Machine-learning estimates, not calculations

Task: estimate the surrogate r²SCAN+rVV10 result for a film of Hf5Te4(110) on RuSb2(010) (remark: this method failed a lab check: work of separation).
Answer: work per unit area to separate the interface into two free surfaces 0.93 J/m²

Q: What does surrogate r²SCAN+rVV10 give for a film of RuAl(110) on PbS(100) (remark: this method failed a lab check: work of separation)?
A: The work per unit area to separate the interface into two free surfaces is 1.8 J/m².

Task: estimate the surrogate r²SCAN+rVV10 result for a film of Cd(0001) on Zr3GeO8(101) (remark: this method failed a lab check: work of separation).
Answer: work per unit area to separate the interface into two free surfaces 0.89 J/m²

Q: What does surrogate r²SCAN+rVV10 give for a film of WC(10-11) on Au(111)?
A: The work per unit area to separate the interface into two free surfaces is 3.33 J/m².

Q: What does surrogate r²SCAN+rVV10 give for Cmcm ZrTe5(010) on Fm-3m LaH2(111)?
A: The work per unit area to separate the interface into two free surfaces is 1.41 J/m².

Task: estimate the surrogate r²SCAN+rVV10 result for a film of V2AlC(0001) on MgB9N(0001) (remark: this method failed a lab check: work of separation).
Answer: work per unit area to separate the interface into two free surfaces 4.83 J/m²

Task: estimate the surrogate r²SCAN+rVV10 result for a film of Ti3Ge(110) on MgSc2S4(100) (remark: this method failed a lab check: work of separation).
Answer: work per unit area to separate the interface into two free surfaces 1.38 J/m²

Q: What does surrogate r²SCAN+rVV10 give for a film of NbAs(001) on Dy(0001)?
A: The work per unit area to separate the interface into two free surfaces is 3.44 J/m².

Task: estimate the surrogate r²SCAN+rVV10 result for a film of Pd(111) on RbTmS2(0001) (remark: this method failed a lab check: work of separation).
Answer: work per unit area to separate the interface into two free surfaces 0.51 J/m²

Q: What does surrogate r²SCAN+rVV10 give for a film of HfTe3(001) on Mn5Ge3(10-10)?
A: The work per unit area to separate the interface into two free surfaces is 0.97 J/m².

Task: estimate the surrogate r²SCAN+rVV10 result for I4/m Ti4O5(001) on Fd-3m Pd13Te3(100).
Answer: work per unit area to separate the interface into two free surfaces 2.63 J/m²

Task: estimate the surrogate r²SCAN+rVV10 result for Pm-3m Sr3SnO(100) on P42/mnm MoO2(001).
Answer: work per unit area to separate the interface into two free surfaces 2.49 J/m²

Task: estimate the surrogate r²SCAN+rVV10 result for Fm-3m HfO2(111) on P63/mmc Li3P(0001).
Answer: work per unit area to separate the interface into two free surfaces 0.77 J/m²

Q: What does surrogate r²SCAN+rVV10 give for Ti(0001)/TiSi(001) (remark: this method has passed no lab check, and failed one on pairs that react)?
A: The reversible work per unit area to separate the interface into two free surfaces is 4.24 J/m².

Task: estimate the surrogate r²SCAN+rVV10 result for a film of MoP(0001) on Mo3B2(110).
Answer: work per unit area to separate the interface into two free surfaces 6 J/m²

Q: What does surrogate r²SCAN+rVV10 give for a film of monoclinic MoO2(10-1) on Se(10-10) (remark: this method failed a lab check: work of separation)?
A: The work per unit area to separate the interface into two free surfaces is 0.31 J/m².

Task: estimate the surrogate r²SCAN+rVV10 result for a film of Ti8C5(01-12) on TbNiSb(110) (remark: this method failed a lab check: work of separation).
Answer: work per unit area to separate the interface into two free surfaces 2.34 J/m²

Task: estimate the surrogate r²SCAN+rVV10 result for a film of monoclinic MoO2(100) on Al4C3(0001) (remark: this method failed a lab check: work of separation).
Answer: work per unit area to separate the interface into two free surfaces 1.54 J/m²

Q: What does surrogate r²SCAN+rVV10 give for a film of CoSb3(110) on K2O(110)?
A: The work per unit area to separate the interface into two free surfaces is 1.45 J/m².

Q: What does surrogate r²SCAN+rVV10 give for P6222 TaGe2(0001) on Pmmn TaNi3(100)?
A: The work per unit area to separate the interface into two free surfaces is 4.19 J/m².

Task: estimate the surrogate r²SCAN+rVV10 result for a film of HoRh(111) on cubic La(111).
Answer: work per unit area to separate the interface into two free surfaces 2.84 J/m²

Q: What does surrogate r²SCAN+rVV10 give for Im-3m W(111) on I4/mmm OsAl2(001) (remark: this method failed a lab check: work of separation)?
A: The work per unit area to separate the interface into two free surfaces is 3.95 J/m².

Task: estimate the surrogate r²SCAN+rVV10 result for a film of NiB(010) on WSi2(001).
Answer: work per unit area to separate the interface into two free surfaces 2.92 J/m²

Task: estimate the surrogate r²SCAN+rVV10 result for a film of SrN2O6(100) on MgTe(11-20).
Answer: work per unit area to separate the interface into two free surfaces 0.73 J/m²